# Output of a DFT surrogate (not calculations)

ML-r2SCAN+rVV10 predicts that MnSrRaS3 (space group Cmcm, orthorhombic) has a distance to the next valence band of its spin of 0.01 eV.
ML-r2SCAN+rVV10 gives Cu3Tl4Y3S8 (space group P4/nbm, tetragonal) a distance to the next valence band of its spin of 0.01 eV.